Estimates for ideal, clean interfaces

We ran ML-estimated r2SCAN+rVV10 on Ni₃Si(110) (Pm3̄m) on top of TiAl(110) (P4/mmm) and found that its work of separation per unit area is 4.41 J/m².

When LaGa₂(101̄2) (P6/mmm) on top of BaHfN₂(001) (P4/nmm) is calculated with ML-estimated r2SCAN+rVV10 (remark: this method failed a lab check: work of separation), the work of separation per unit area is 1.3 J/m².

We ran ML-estimated r2SCAN+rVV10 on CuAlSe₂(110) (I4̄2d) on top of Sr₂B₂O₅(001) (P2₁/c) and found that its work of separation per unit area is 1.15 J/m².

We ran ML-estimated r2SCAN+rVV10 on ThNi₂(101̄1) (P6/mmm) on top of AlN(101̄0) (P6₃mc) (remark: this method failed a lab check: work of separation) and found that its work of separation per unit area is 2.79 J/m².

When RbAlF₄(001) (P4/mbm) on top of LaBO₃(101) (Pnma) is calculated with ML-estimated r2SCAN+rVV10, the work of separation per unit area is 0.42 J/m².

When TaN(100) (Fm3̄m) on top of PtO₂(100) (Pnnm) is calculated with ML-estimated r2SCAN+rVV10 (remark: this method failed a lab check: work of separation), the work of separation per unit area is 4.43 J/m².

When Bi₂Te₃(0001) (R3̄m) on top of Sb₂Te₂Se(0001) (R3̄m) is calculated with ML-estimated r2SCAN+rVV10, the work of separation per unit area is 0.31 J/m².

We ran ML-estimated r2SCAN+rVV10 on Bi(011̄2) (R3̄m) on top of RuB₂(110) (Pmmn) and found that its work of separation per unit area is 1.69 J/m².

When P2/c InTaO4(010) on I41/amd NbBO4(110) is calculated with ML-estimated r2SCAN+rVV10, the work of separation per unit area is 0.45 J/m².

When Ta₄AlC₃(0001) (P6₃/mmc) on top of NbSi₂(101̄0) (P6₂22) is calculated with ML-estimated r2SCAN+rVV10, the work of separation per unit area is 4.07 J/m².

We ran ML-estimated r2SCAN+rVV10 on LaPt₂(111) (Fd3̄m) on top of Cu₃Au(111) (Pm3̄m) and found that its work of separation per unit area is 2.97 J/m².

When Pnma Ni2Ge(100) on Cmcm BaPd(010) is calculated with ML-estimated r2SCAN+rVV10, the work of separation per unit area is 1.64 J/m².